Formula  Space group  Case  Theory  Remark  Result
Al2O3  Pbcn  Mg on Al's site  ML-r2SCAN with HSE06 band edges  further charges may be stable  transition level ε(+/0) measured from the VBM 0.85 eV
PaCl4  I41/amd  -  ML-r2SCAN+rVV10  -  ΔEf -2.27 eV per atom
Pd₃Sn on top of CdZnTe₂ (001)  -  -  ML-r2SCAN  -  energy per unit interface area 0.72 J m-2
Sc₉B₆N₄F₄  P3m1, No. 156  -  ML-r2SCAN  -  shear modulus μ 108 GPa
NiTe₂ (0001) on a NbPd₃ (101) substrate  -  -  ML-r2SCAN+rVV10  this method failed a lab check  W_sep 2.54 J m-2
Zr₄O  Cmce, No. 64  point defect V_O (q = 0), O-rich  ML-r2SCAN  -  defect formation enthalpy ΔHf 6.10 eV
(102̄) NaPTeO₅ surface  P1̄, No. 2  from the bulk band edges  ML-r2SCAN+U  -  valence band maximum below the vacuum level 6.90 eV
Sr2Al4CuAgAu4  I4/mmm  -  ML-r2SCAN  -  bare plasma frequency ωpl 5.52 eV
Sr₂Pd₅As₄  Fmmm, No. 69  -  ML-r2SCAN  -  bare plasma frequency ωpl 3.27 eV
BiNb6Te8  P-3  -  ML-r2SCAN  -  ΔEf -0.50 eV per atom
ML HfSe₂ on a VS₂ electrode  -  -  ML-r2SCAN+rVV10  -  unrelaxed W_sep 0.27 J m-2
Pt (111) on a PrMg (111) substrate  -  -  ML-r2SCAN+rVV10  this method failed a lab check  W_sep 4.30 J m-2
ScTaO₄  I4₁/a, No. 88  point defect Oᵢ  ML-r2SCAN with HSE06 band edges  further charges may be stable  transition level ε(+/0) measured from the VBM 1.10 eV
SiO₂/HfO₂ (amorphous, oxide dipole layer with V/Ge = 75/25)  -  -  ML-r2SCAN  a learned potential made the glass; this method failed a lab check; the HfO2 is largely crystalline  threshold voltage shift -0.189 V
SiO₂/HfO₂ (amorphous, oxide dipole layer with Ge/Nb = 75/25)  -  -  ML-r2SCAN  a learned potential made the glass; this method failed a lab check; the HfO2 is largely crystalline  threshold voltage shift -0.105 V
(101̄0) Sn₂Be₃(PO₄)₃(OH)·6H₂O surface  P6₃, No. 173  -  ML-r2SCAN  -  valence band maximum below the vacuum level 6.79 eV